Estimated by a model fitted to DFT

ML-HSE06 run on polar orthorhombic HfO2, Mg substituting for Hf and an interstitial Co atom side by side (remark: shallow levels aren't counted) finished: thermodynamic charge transition level (+1/0) from the valence band = 2.19 eV